Estimated by a model fitted to DFT

At the ML-estimated r2SCAN+rVV10 level, NiSi (001)/Re (0001) shows a work per unit area to separate the interface into two free surfaces of 4.21 J/m2. According to ML-estimated r2SCAN+rVV10, AlB$_{2}$ (10$\bar{1}$1)/TiB$_{2}$ (10$\bar{1}$1) has a work per unit area to separate the interface into two free surfaces of 4.88 J/m2. According to ML-estimated r2SCAN+rVV10, FeGa$_{3}$ (001)/BaZrO$_{3}$ (100) has a work per unit area to separate the interface into two free surfaces of 1.32 J/m2. According to ML-estimated r2SCAN+rVV10, P63/mmc YSF(0001) on Pnma YF3(101) has a work per unit area to separate the interface into two free surfaces of 1.07 J/m2. According to ML-estimated r2SCAN+rVV10, Mn$_{5}$Ge$_{3}$ (10$\bar{1}$0)/CaZnF$_{4}$ (112) (remark: this method failed a lab check: work of separation) has a work per unit area to separate the interface into two free surfaces of 0.88 J/m2. According to ML-estimated r2SCAN+rVV10, CuAu (101) deposited on NiSi (111) (remark: this method has passed no lab check, and failed one on pairs that react) has a reversible work per unit area to separate the interface into two free surfaces of 2.66 J/m2. At the ML-estimated r2SCAN+rVV10 level, Sc$_{5}$Si$_{3}$ (10$\bar{1}$0)/RbTbS$_{2}$ (10$\bar{1}$4) (remark: this method failed a lab check: work of separation) shows a work per unit area to separate the interface into two free surfaces of 1.39 J/m2. At the ML-estimated r2SCAN+rVV10 level, PtGe (011)/Cu$_{2}$SnTe$_{3}$ (121) shows a work per unit area to separate the interface into two free surfaces of 0.93 J/m2. At the ML-estimated r2SCAN+rVV10 level, RuAl (110)/Ti$_{3}$AlN (110) shows a work per unit area to separate the interface into two free surfaces of 4.74 J/m2. According to ML-estimated r2SCAN+rVV10, FeSi (110)/K$_{2}$Se$_{3}$ (100) has a work per unit area to separate the interface into two free surfaces of 1.72 J/m2. At the ML-estimated r2SCAN+rVV10 level, PaN (100)/Ta$_{2}$C (0001) shows a work per unit area to separate the interface into two free surfaces of 2.82 J/m2. At the ML-estimated r2SCAN+rVV10 level, Zr$_{3}$AlN (021)/CoF$_{2}$ (100) (remark: this method failed a lab check: work of separation) shows a work per unit area to separate the interface into two free surfaces of 2.67 J/m2.